* orthorhombic Zn$_{5}$O$_{4}$Te (space group Cmc2$_{1}$, orthorhombic), temperature: 300: ML-DFT-r2SCAN average LTC at 300 K excluding isotope scattering, from r2SCAN Boltzmann transport calculations 9.6 W/mK
* rhombohedral In$_{2}$FeBi$_{6}$ (space group R3m, rhombohedral): ML-DFT-r2SCAN (remark: without LO-TO splitting) ω$_{max}$(Γ) 169 cm^-1